Learned estimates of DFT results for known or invented materials (not calculations)

When a cubic TiW (100) [bcc (100)]/hexagonal InGaO3 (0001) stack, fit 2 is calculated with ML-r2SCAN+rVV10 (remark: this method failed a lab check), the work of interfacial separation is 3.5 J/m^2.

We ran ML-r2SCAN+rVV10 on a rhombohedral ZnPdF6 (0001)/monoclinic AlGa3N4 (010) [wurtzite (11-20)] stack (remark: this method failed a lab check) and found that its work of interfacial separation is 1.8 J/m^2.

We ran ML-r2SCAN+rVV10 on P-31m Ta2N(11-2-1) on F-43m InAs(111)A (remark: this method failed a lab check) and found that its work of interfacial separation is 2.3 J/m^2.

When a tetragonal Ga2Te5 (101)/cubic InP (100) stack is calculated with ML-r2SCAN+rVV10 (remark: this method failed a lab check), the work of interfacial separation is 0.9 J/m^2.